At the ML-r2SCAN+U level, monoclinic KRbMnNi₂O₆ (C2/m) shows a mh of 3.8 m₀. According to ML-GGA-PBEsol, V_{Al}× in hexagonal Y-Al compound Y₂Al (P6₃/mmc) (Al-rich) has an E_form of 2.36 eV. At the ML-r²SCAN level, orthorhombic magnesium rhodium silicide (MgRhSi₂) (Cmcm) shows an E_form of -0.50 eV per atom. According to ML-r2SCAN with HSE06 band edges, Ni₃Sn₄ deposited on AlP (001) (remark: this method failed a lab check) has a Schottky barrier to the conduction band of 0.81 eV. At the ML-HSE06 on a learned potential's paths level, P migration by the vacancy mechanism in TiP4 (C2/c) (path: the easiest) shows an activation barrier for hopping of 0.58 eV. At the ML-r²SCAN level, tetragonal tin tantalum telluride (Sn₂TaTe₂) (I4/mmm) shows a ρ(300 K) of 43.7 uOhm cm. According to ML-r2SCAN with HSE06 band edges, O vacancy in Al3Cu4Sb3S3O2 (P-1) (in the growth that favours it most) (remark: further charges may be stable) has an E_form (EF at midgap) of 2.14 eV. At the ML-r²SCAN level, the (10-10) surface of Y2Sb4ZnAl (P-3m1) shows a work function of 4.30 eV.